Surrogate-model predictions

* 4H-SiC (P63mc), B on C's site next to Ga on C's site: surrogate HSE06 Eb for (B_C-Ga_C)^2+ formed from B_C^0 + Ga_C^2+ (isolated defects minus complex) 1.22 eV
* monoclinic ZrO2 (P21/c), La on Zr's site next to P on O's site: ML-predicted HSE06 Eb for Fermi level at the host's own trapped hole's level (isolated defects minus complex) 0.84 eV
* β-Ga2O3 (C2/m), Ti_Ga–H_i pair: ML-estimated HSE06 Eb for (Ti_Ga-H_i)^+ formed from Ti_Ga^0 + H_i^+ (isolated defects minus complex) 0.02 eV
* h-BN (P6_3/mmc), Be_B–F_N pair: ML-predicted HSE06 Eb for (Be_B-F_N)^- formed from Be_B^- + F_N^0 (isolated defects minus complex) 1.46 eV